Estimated by a model fitted to DFT

compound	functional	remark	work of separation [J/m²]
Ce(001) on Ta-ended TaN(0001) (ε-TaN structure)	ML-estimated r2SCAN+rVV10	this method has passed no lab check, and failed one on pairs that react	4.1
P6/mmm LaGa2(0001) on I41/a CaWO4(001)	ML-estimated r2SCAN+rVV10	this method failed a lab check: work of separation	1.4
Pm-3m TbMg(100) on P21/m PbTi3O7(001)	ML-estimated r2SCAN+rVV10	this method failed a lab check: work of separation	3.51
Cr(110)/Mo5Si3(101) stack	ML-estimated r2SCAN+rVV10	this method has passed no lab check, and failed one on pairs that react	4.08
film of Fm-3m CaF2(111) on Fm-3m Na2S(111)	ML-estimated r2SCAN+rVV10	-	0.32
P63/mmc Hf(10-10) on Fm-3m NdSb(100)	ML-estimated r2SCAN+rVV10	-	2.03
film of Pnma NiGe(101) on Pnma Ca3SiO(110)	ML-estimated r2SCAN+rVV10	this method failed a lab check: work of separation	1.8
film of I4/mmm Pt2Si(101) on I41/amd CaCrO4(101)	ML-estimated r2SCAN+rVV10	this method failed a lab check: work of separation	0.64
film of Pm-3m Pd3Sn(110) on Fm-3m Xe(100)	ML-estimated r2SCAN+rVV10	this method failed a lab check: work of separation	0.37
Ga(010)/B-terminated TiB2(0001) stack	ML-estimated r2SCAN+rVV10	this method has passed no lab check, and failed one on pairs that react	3.02
Fm-3m Li3Sb(110) on R-3m Ca2PI(10-14)	ML-estimated r2SCAN+rVV10	-	0.75
film of P21/m TaSe3(10-2) on Im-3m Cr(111)	ML-estimated r2SCAN+rVV10	-	2.16
film of P63/mmc Ti(10-10) on Pnma NiGe(001)	ML-estimated r2SCAN+rVV10	-	4.21
film of P6/mmm TiB2(10-11) on P-3m1 SrMg2Bi2(0001)	ML-estimated r2SCAN+rVV10	this method failed a lab check: work of separation	1.49
film of P4/nmm PrOI(001) on Pnma SnSe(100)	ML-estimated r2SCAN+rVV10	-	0.21
film of I4/m Hf5Te4(110) on P2/c ScTaO4(110)	ML-estimated r2SCAN+rVV10	this method failed a lab check: work of separation	0.95
film of P63/mmc Re(10-10) on F-43m CuCl(110)	ML-estimated r2SCAN+rVV10	this method failed a lab check: work of separation	1.88
film of Im-3m V(100) on P63/mmc SrIn2P2(0001)	ML-estimated r2SCAN+rVV10	this method failed a lab check: work of separation	2.24
film of Fd-3m YRh2(110) on Pna21 MgSiN2(010)	ML-estimated r2SCAN+rVV10	this method failed a lab check: work of separation	2.07
film of P-3m1 SrMg2N2(0001) on C2/c ZnSiO3(110)	ML-estimated r2SCAN+rVV10	-	1.35
film of I4/mmm ZrAl3(001) on Fm-3m Ag(111)	ML-estimated r2SCAN+rVV10	-	2.35
film of R-3m Bi(0001) on Fm-3m Na2O(110)	ML-estimated r2SCAN+rVV10	this method failed a lab check: work of separation	0.47
film of Fm-3m Pd(110) on P63/mmc Ti2AlN(0001)	ML-estimated r2SCAN+rVV10	-	5.34
film of Pm-3m SrHg(110) on Pbcm TlF(001)	ML-estimated r2SCAN+rVV10	this method failed a lab check: work of separation	1.21